1. manganese(II) selenide (#186): ML-r2SCAN+rVV10, with HSE06's ε∞ static permittivity 8
2. a-Ge21Se61Ti18: ML-r2SCAN+rVV10 (remark: a learned potential made the glass) formation energy -0.5 eV/atom
3. Al7Sr6O16 (#220): ML-r²SCAN plasma frequency 1.1 eV
4. FeNa2F5 (#12): ML-r2SCAN+U and HSE06 static permittivity 7
5. YGa2 on Si(111): ML-r2SCAN with HSE06 band edges (remark: this method failed a lab check) electron barrier 0.3 eV
6. KSr3MgAsP2 (P-1), (100) surface: ML-r²SCAN ionization potential 2.7 eV
7. SiGe3 with an amorphous HfO2 overlayer: ML-r2SCAN with hybrid band edges (remark: a learned potential made the glass; this method failed a lab check) electron barrier 2.4 eV
8. iron dioxide (#64), C substitutional on O (CO), in the growth that favours it most: ML-r2SCAN with HSE06 band edges (remark: further charges may be stable) formation energy with Fermi level in mid gap 5.4 eV
9. Sr2Pd6Ge (C2/m): ML-r²SCAN shear modulus 32 GPa
10. Sr6Mg14Ga11Sn9Pd2 (P3): ML-r²SCAN plasma frequency 2.7 eV
11. amorphous SiO2/HfO2 with an oxide layer of 75% Po and 25% Ag: ML-r²SCAN (remark: a learned potential made the glass; this method failed a lab check; the HfO2 is largely crystalline) threshold shift -0.88 V
12. SrB2Se4 (#66): ML-r2SCAN+rVV10 mean electron mass 0.5 electron masses